For Rb<sub>3</sub>Li<sub>2</sub>Ca<sub>3</sub>HfF<sub>15</sub>, the room-temperature ML-estimated elastic constant C12 is 20.5 gigapascals.